Surrogate-model predictions for real and hypothetical materials.

Crystal  Symmetry  System  Functional  Remark  Result
ZrCuIn2  P4/mmm  -  ML-r2SCAN  -  ρ(300 K) 12 μΩ·cm
ordered Hf0.5Zr0.5Ge  R-3m  (0001)-oriented surface  ML-r2SCAN  -  work function 3.2 eV
β-AlGaO3–β-(Al0.75Ga0.25)2O3 heterointerface on a (001) β-AlIn0.25Ga0.75O3 substrate  -  -  an ML model of a dielectric-dependent hybrid + spin-orbit coupling  this method failed a lab check  barrier height for electrons going from β-AlGaO3 to β-Al1.5Ga0.5O3 0.4 eV
a-SiO2/(Mg,Sn)O_x/a-HfO2 (interlayer with Mg:Sn = 50:50 and 3.6×10¹⁴ cations cm⁻²)  -  -  ML-r2SCAN  a learned potential made the glass; this method failed a lab check; the HfO2 is largely crystalline  gate threshold voltage shift -0.16 V
Mg4HfZn5  P4/mmm  -  ML-r2SCAN, quasi-harmonic to first order  -  r2SCAN-calculated average linear thermal expansivity at T = 300 K 19 ppm/°C
CaCuIn  P-62m  -  ML-r2SCAN  -  ω_p 4.8 eV
IrGeAs  P21/c  (010)-oriented surface  ML-r2SCAN  -  work function 4.9 eV
KCuBeSnS4  Pc  -  ML-HSE06  -  formation energy -0.8 eV/atom
silver-bismuth metallic glass (95 at.% Ag and 5 at.% Bi)  -  -  ML-r2SCAN  a learned potential made the glass  static dielectric constant ε_0 18
a-Sc17.2Si15La3.4Mg1.9O62.6  -  -  ML-r2SCAN  a learned potential made the glass  per-atom formation energy -3.3 eV/atom
platinum ditelluride/ML tungsten disulfide contact  -  -  ML-r2SCAN+rVV10 with HSE06 band edges  this method failed a lab check  φ_Bn 0.6 eV
vanadium nitride (100)/ML hafnium disulfide contact  -  -  ML-r2SCAN+rVV10  -  unrelaxed interfacial cleavage energy 0.8 J m-2
Pt2NiGa  Pmmn  -  ML-PBEsol  -  modulus of rigidity 62 GPa
a-Hf26.5Al4.1Ti3.4O66  -  -  ML-r2SCAN+rVV10  a learned potential made the glass  Young modulus 149 GPa
Pt2Zn2Si  P-3m1  -  ML-r2SCAN  -  formation energy -0.5 eV/atom
a-Sc19.8Si12.6Mg4.6Ti1.1O61.8  -  -  ML-HSE06  a learned potential made the glass  estimated electronic band gap taking tail states into account 5.1 eV